Machine-learning estimates, not calculations

Calculations on interstitial N paired with a Na interstitial in h-BN in P63/mmc with surrogate HSE06 (remark: shallow levels aren't counted) yield a transition level above valence band (0/-1) of 3.5 eV.

With ML-predicted HSE06, we obtain for the Ca_Zr-Re_Zr complex in monoclinic ZrO2 (remark: shallow levels aren't counted) a transition level above valence band (-2/-3) of 5.13 eV.

Calculations on the H interstitial immediately neighbouring Mo on the Si sublattice in 4H-SiC in P63mc with ML-predicted HSE06 (remark: shallow levels aren't counted) yield a transition level for +2/+1 relative to the VBM of 0.61 eV.

Calculations on substitutional Ag on the Si sublattice paired with interstitial Si in diamond cubic Si in Fd-3m with ML-predicted HSE06 (remark: shallow levels aren't counted) yield a ε(0/-1) above the valence band maximum of 1.04 eV.

With estimated HSE06, we obtain for As on N's site next to Be on Al's site in wurtzite AlN (remark: shallow levels aren't counted) a thermodynamic +4/+3 level above the valence band of 0.25 eV.

With surrogate HSE06, we obtain for Be replacing a Hf atom paired with a Sn_Hf substitution in monoclinic HfO2 (remark: shallow levels aren't counted) an energy of the +2/+1 transition above the valence band top of 0.24 eV.

Calculations on an interstitial Ga atom directly beside the W_Ga substitutional defect in wurtzite GaN with ML-HSE06 (remark: shallow levels aren't counted) yield a ε(+5/+4) above the valence band maximum of 0.44 eV.

With estimated HSE06, we obtain for a Mg_Sn substitution paired with silicon on the tin site in rutile SnO2 (remark: shallow levels aren't counted) a ε(-1/-2) − E_V of 1.64 eV.

Calculations on S occupying one O site adjacent to the Cd-on-Sn substitution in litharge-type SnO with ML-estimated HSE06 (remark: shallow levels aren't counted) yield a 0/-2 level, VBM-referenced of 0.46 eV.

With ML-HSE06, we obtain for the Mg_Al-Ti_Al complex in rhombohedral LaAlO3 in R-3c (remark: shallow levels aren't counted) a 0/-1 ionization level above the VBM of 4.21 eV.

Calculations on Re on Ga's site next to interstitial Li in crystalline InGaZnO4, with Ga and Zn ordered in rows with ML-estimated HSE06 (remark: shallow levels aren't counted) yield a transition level above valence band (+3/+2) of 1.96 eV.

Calculations on B on Ga's site next to Sr on Ga's site in zinc-blende GaAs with surrogate HSE06 (remark: shallow levels aren't counted) yield a E(0/-1) − E_VBM of 0.23 eV.